Estimated by a model fitted to DFT

{"compound": "β-Ga2O3", "system": "tungsten substituting for gallium next to interstitial sodium", "method": "estimated HSE06", "binding energy with pair and constituents neutral [eV]": 0.06}
{"compound": "SiC", "space_group": "P63mc", "system": "Hf atom at an interstitial site in charge state +2, 4H", "method": "ML-r2SCAN", "migration barrier [eV]": 2.48}
{"compound": "monoclinic ZrO2", "system": "In_Zr-Y_Zr pair", "method": "ML-estimated HSE06", "binding energy (Fermi level at the conduction band's bottom) [eV]": -0.12}
{"compound": "InGaZnO4", "space_group": "P2/m", "system": "Mg on Ga's site next to interstitial Co, an ordered alloy", "method": "estimated HSE06", "remark": "shallow levels aren't counted", "+2/+1 ionization level above the VBM [eV]": 0.57}